Estimated by a model fitted to DFT

Formula & Method & Work of separation [J/m2] \\
\hline
tetragonal ThOS(001)/orthorhombic Sr$_{3}$Sn$_{2}$O$_{7}$(100) junction & estimated r2SCAN+rVV10 & 0.77 \\